{"compound": "Gd6Sc6Te5Se5S2", "space_group": "P3m1", "method": "ML-r²SCAN+rVV10", "Im ε_inter at ħω = 1.25 eV": 14.8}
{"compound": "Nb4SiGaC2", "space_group": "P-6m2", "method": "ML-DFT (r2SCAN)", "Im ε_inter at ħω = 1.25 eV": 30.3}
{"compound": "Y6ScNb2Al2Ga4", "space_group": "Immm", "method": "ML-DFT (r2SCAN)", "Im ε_inter at ħω = 1.25 eV": 28.9}
{"compound": "CeNiIn", "space_group": "P-62m", "method": "ML-DFT (r2SCAN)", "Im ε_inter at ħω = 1.25 eV": 31.9}
{"compound": "Au2RhIn", "space_group": "P4mm", "method": "ML-DFT (r2SCAN)", "Im ε_inter at ħω = 1.25 eV": 23.4}
{"compound": "Cd2Cu4Se3S", "space_group": "Pm", "method": "ML-r²SCAN+rVV10", "Im ε_inter at ħω = 1.25 eV": 2.66}
{"compound": "ScFe2RuB", "space_group": "P4/mmm", "method": "ML-DFT (r2SCAN)", "Im ε_inter at ħω = 1.25 eV": 25.2}
{"compound": "RhPt3Pd4", "space_group": "P4/mmm", "method": "ML-DFT (r2SCAN)", "Im ε_inter at ħω = 1.25 eV": 40.2}
{"compound": "La2PdGa", "space_group": "I4/m", "method": "ML-DFT (r2SCAN)", "Im ε_inter at ħω = 1.25 eV": 30.8}
{"compound": "Ag2Nb3PSe6", "space_group": "Amm2", "method": "ML-DFT (r2SCAN)", "Im ε_inter at ħω = 1.25 eV": 5.28}
{"compound": "Bi2ZrAgO", "space_group": "P4/mmm", "method": "ML-DFT (r2SCAN)", "Im ε_inter at ħω = 1.25 eV": 20.4}
{"compound": "TmPdSn", "space_group": "P-62m", "method": "ML-DFT (r2SCAN)", "Im ε_inter at ħω = 1.25 eV": 30.8}
{"compound": "Ge2Ta5O9", "space_group": "P4/mmm", "method": "ML-DFT (r2SCAN)", "Im ε_inter at ħω = 1.25 eV": 5.46}
{"compound": "RhZnSn", "space_group": "P4/nmm", "method": "ML-DFT (r2SCAN)", "Im ε_inter at ħω = 1.25 eV": 15.4}
{"compound": "La10In2Sn4Ir3Pt5", "space_group": "Cm", "method": "ML-DFT (r2SCAN)", "Im ε_inter at ħω = 1.25 eV": 23.5}
{"compound": "MgRuAl2", "space_group": "P4/mmm", "method": "ML-DFT (r2SCAN)", "Im ε_inter at ħω = 1.25 eV": 15.8}
{"compound": "Sc5Cr8Pd35Se8", "space_group": "P31m", "method": "ML-DFT (r2SCAN)", "Im ε_inter at ħω = 1.25 eV": 28.1}
{"compound": "Ca2Au9Bi", "space_group": "R-3m", "method": "ML-DFT (r2SCAN)", "Im ε_inter at ħω = 1.25 eV": 32.7}
{"compound": "YMgPd4Sn2", "space_group": "Pma2", "method": "ML-DFT (r2SCAN)", "Im ε_inter at ħω = 1.25 eV": 20.4}
{"compound": "Ti2V6Al", "space_group": "C2/m", "method": "ML-DFT (r2SCAN)", "Im ε_inter at ħω = 1.25 eV": 37.3}
{"compound": "VMnCoIr", "space_group": "Pmm2", "method": "ML-DFT (r2SCAN)", "Im ε_inter at ħω = 1.25 eV": 32.2}
{"compound": "CrCo2AuN", "space_group": "P-1", "method": "ML-DFT (r2SCAN)", "Im ε_inter at ħω = 1.25 eV": 29.2}
{"compound": "LuAu", "space_group": "Pm-3m", "method": "ML-DFT (r2SCAN)", "Im ε_inter at ħω = 1.25 eV": 10.7}
{"compound": "AgFe2", "space_group": "P6_3/mmc", "method": "ML-DFT (r2SCAN)", "Im ε_inter at ħω = 1.25 eV": 24.1}
{"compound": "Ca2GeAl5", "space_group": "Cmcm", "method": "ML-DFT (r2SCAN)", "Im ε_inter at ħω = 1.25 eV": 32.3}
{"compound": "Al3Zn6Ga12PdAu11", "space_group": "Fm-3m", "method": "ML-DFT (r2SCAN)", "Im ε_inter at ħω = 1.25 eV": 29.1}
{"compound": "Sc2MgTiN", "space_group": "P4/mmm", "method": "ML-DFT (r2SCAN)", "Im ε_inter at ħω = 1.25 eV": 19.3}
{"compound": "Ba2Au3Ga", "space_group": "Pmm2", "method": "ML-DFT (r2SCAN)", "Im ε_inter at ħω = 1.25 eV": 19.6}
{"compound": "Rh6Zn5Al", "space_group": "Immm", "method": "ML-DFT (r2SCAN)", "Im ε_inter at ħω = 1.25 eV": 8.5}
{"compound": "AlInSn4Bi4", "space_group": "Immm", "method": "ML-r²SCAN+rVV10", "Im ε_inter at ħω = 1.25 eV": 55.3}
{"compound": "ScRu2Au", "space_group": "P4/mmm", "method": "ML-DFT (r2SCAN)", "Im ε_inter at ħω = 1.25 eV": 43.9}
{"compound": "Hf3Rh2Pb2", "space_group": "C2/m", "method": "ML-DFT (r2SCAN)", "Im ε_inter at ħω = 1.25 eV": 26.1}